Estimates for ideal, clean interfaces

crystal  method  remark  work of separation [J/m²]
Zn(0001)/baddeleyite-structured HfO2(111) interface  estimated r2SCAN+rVV10  this method failed a lab check: a work of adhesion's change between two substrates  0.6
Nb(110)/Zr-terminated SrZrO3(101) interface  estimated r2SCAN+rVV10  this method failed a lab check: a work of adhesion's change between two substrates  1.8
Pm-3m CsPbF3(110) on I-42d CuInSe2(110)  estimated r2SCAN+rVV10  -  0.6
Nb(110)/Al-terminated Ti2AlN(0001) interface  estimated r2SCAN+rVV10  this method has passed no lab check, and failed one on pairs that react  3.7
SrBi2O4(100) deposited on SiB3(010)  estimated r2SCAN+rVV10  -  1
InTe(100) deposited on ErSb(100)  estimated r2SCAN+rVV10  -  1
Bi2Ir2O7(111) deposited on NdGa2(0001)  estimated r2SCAN+rVV10  -  4.4
Hf5Al3N(10-10) deposited on BiFeO3(11-20)  estimated r2SCAN+rVV10  this method failed a lab check: work of separation  3.7
RuO2(100) deposited on CuInS2(110)  estimated r2SCAN+rVV10  this method failed a lab check: work of separation  0.9
Pnnm PtGe2(110) on Pnma GdAlO3(001)  estimated r2SCAN+rVV10  this method failed a lab check: work of separation  0.8
Sb(0001) on C(110) (diamond structure)  estimated r2SCAN+rVV10  this method failed its lab check  1.8
ε-GaSe(0001) deposited on Cs2HgO2(101)  estimated r2SCAN+rVV10  -  0.2
Ni(001)/Ni2Si(210) interface  estimated r2SCAN+rVV10  this method has passed no lab check, and failed one on pairs that react  4.3
TiN(001)/InTaO4(−111) interface  estimated r2SCAN+rVV10  this method failed a lab check: a work of adhesion's change between two substrates  1.5
hexagonal Co(10-10) deposited on Ag(100)  estimated r2SCAN+rVV10  -  2.5
AuSn(10-11) deposited on Ta3Al2C(100)  estimated r2SCAN+rVV10  -  2.8
CsPbCl3(100) deposited on PrOBr(001)  estimated r2SCAN+rVV10  -  0.3
TaAs2(10-1) deposited on NbP(001)  estimated r2SCAN+rVV10  -  3.3
R-3 Ba2BiSbO6(11-20) on Imma Zn2SnO4(010) [spinel (110)]  estimated r2SCAN+rVV10  -  1.6
HoTl(100) deposited on tetragonal YSi2(101)  estimated r2SCAN+rVV10  -  2.7
YCrO3(001) deposited on Si2N2O(100)  estimated r2SCAN+rVV10  -  3.3
PdGa(110) deposited on AgCl(110)  estimated r2SCAN+rVV10  this method failed a lab check: work of separation  1.3
NbP(001) deposited on Te(10-10)  estimated r2SCAN+rVV10  this method failed a lab check: work of separation  3.1
MnPd(110) deposited on Re(0001)  estimated r2SCAN+rVV10  -  3.9